ML estimates for real and hypothetical materials:

ML-r2SCAN+rVV10 run on InGaSe3 (Cmc21, orthorhombic) finished: m_h* = 0.88 m_e
ML-r2SCAN+rVV10 run on Rb4Mg3Cl10 (I4/mmm, tetragonal) finished: m_h* = 4.0 m_e